Crystal & Symmetry & Case & Theory & Remark & Result \\
\hline
In₃₅Ge₁₀Te₅₅ glass & - & - & ML-r2SCAN+rVV10 & a learned potential made the glass & formation energy per atom -0.23 eV per atom \\
In₁₀Ge₁₁Se₇₉ glass & - & - & ML-r2SCAN with HSE06's shift & a learned potential made the glass; this method failed a lab check & estimated Tauc band gap 1.49 eV \\
wurtzite-stannite CZTS & - & N dopant on a S site & ML-DD-RSH-CAM & further charges may be stable & charge-state transition level (1-/0) referenced to the VBM 1.32 eV \\
FeTb₂Si₂ & C2/m & Fe–Si antisite pair, charge: 0 & ML-r2SCAN meta-GGA & - & site-exchange energy for two neighboring atoms 1.97 eV \\
Ni₅FeGe₂ & I4/mmm & - & ML-r2SCAN meta-GGA & - & K0 196 GPa \\
PbGa₈Br₂O₁₂F₂ & C2/m & - & ML-r2SCAN+rVV10 & - & estimated electronic band gap 1.49 eV \\
Bi₄Tl₂S & R3̄m & - & ML-r2SCAN+rVV10 & - & shear elastic modulus 12.2 GPa \\
film of WN (101̄0) on ThP (100) & - & - & ML-r2SCAN+rVV10 & this method failed a lab check & work of interfacial separation 1.69 J/m2 \\
Bi₄Rb₂Se₇ & P2₁/m & - & ML-r2SCAN meta-GGA & - & K0 27.0 GPa \\
Hg₄SiO₄ & P4₂/n & F dopant on an O site & ML-r2SCAN with HSE06 band edges & further charges may be stable & charge-state transition level (0/1+) referenced to the VBM 1.77 eV \\
Al₂Ge₄O₁₁ & Cmc2₁ & - & ML-HSE06 hybrid DFT & - & E_form -2.08 eV per atom \\
KAuN₁₂ & P2₁ & - & ML-r2SCAN meta-GGA & - & shear elastic modulus 5.2 GPa \\
niobium(V) oxide & C2/c & Ti dopant on a Nb site, at the chemical potential limit most favorable to the defect & ML-r2SCAN with HSE06 band edges & further charges may be stable & E_form (EF at midgap) 0.32 eV \\
P4/nmm NdSF(001) on R-3m Bi4Te3(10-14) & - & - & ML-r2SCAN+rVV10 with HSE06 band edges & 4f levels left out & valence band offset of the film with respect to the substrate -2.25 eV \\
ZnCu₂CaRa₂O₆ & P4/mmm & - & ML-r2SCAN meta-GGA & without LO-TO splitting & top zone-centre optical mode 670 1/cm \\
two-layer ZrCl₂ & - & - & ML-r2SCAN+rVV10 & this method failed a lab check & interlayer separation energy 0.251 J/m2 \\
PrHg (100)/MgPdF₆ (011̄2) interface & - & - & ML-r2SCAN+rVV10 with HSE06 band edges & this method failed a lab check; 4f levels left out & Schottky barrier height for electrons 0.79 eV \\
Ba2MoO5 & P212121 & at 300 K & ML-r2SCAN+U & - & isotopically pure lattice thermal conductivity 1.27 W/(m·K) \\
Ga₀.₈₇₅Al₀.₁₂₅As/In₀.₃₇₅Al₀.₆₂₅As₀.₇₅P₀.₂₅ interface on GaAs(001) & - & - & ML-HSE06 with spin–orbit coupling & this method failed a lab check & conduction band offset of the second layer with respect to the first layer 0.12 eV \\
Zr2Sc2Nb2Ge3C3 & P21/c & - & ML-r2SCAN meta-GGA & - & E_form -0.82 eV per atom \\
amorphous La35Hf23Al23Y19 oxide & - & - & ML-r2SCAN+rVV10 & a learned potential made the glass & tensile modulus 106 GPa \\
Mg₄₂Si₂₃C₁₆H₁₉ glass (2.239 g/cc) & - & - & ML-r2SCAN+rVV10 & a learned potential made the glass & tensile modulus 91 GPa \\
VAs₃P₂O₁₅ & P4̄3m & - & ML-HSE06 hybrid DFT & - & estimated electronic band gap 3.13 eV \\
CdZrO3 & R-3 & (10-11) surface, from the bulk band edges & ML-r2SCAN+rVV10 & - & E_vac − E_VBM 7.17 eV \\
Cd2Si2AsP3 & C2 & Al on Si's site & ML-DD-RSH-CAM & further charges may be stable & charge-state transition level (1-/0) referenced to the VBM 0.01 eV \\
In₀.₁₂₅Al₀.₈₇₅As₀.₀₆₂₅P₀.₁₂₅Sb₀.₈₁₂₅/Al₀.₄₃₇₅In₀.₅₆₂₅As interface on GaSb(001) & - & - & ML-HSE06 with spin–orbit coupling & this method failed a lab check & conduction band offset of the second layer with respect to the first layer -0.76 eV \\
hafnium & P6₃/mmc & dilute Ru impurity & ML-r2SCAN meta-GGA & - & impurity solution energy relative to its pure element 0.50 eV \\
Cs₂PbO₆H₆ & R3̄ & - & ML-r2SCAN meta-GGA & - & E_form -1.24 eV per atom \\
Fm-3m NaCl(100) on P-3m1 BaMg2Bi2(0001) & - & - & ML-r2SCAN+rVV10 with HSE06 band edges & - & valence band offset of the film with respect to the substrate -5.06 eV \\
scandium disilicate & C2/m & - & ML-r2SCAN meta-GGA & - & static dielectric constant 10.1 \\
CdLa₂O & Cmcm & - & ML-r2SCAN meta-GGA & - & estimated electronic band gap 0.00 eV \\
a-HfO₂/In₃Y interface & - & - & ML-r2SCAN meta-GGA & a learned potential made the glass; this method failed a lab check & gate electrode EWF 3.52 eV \\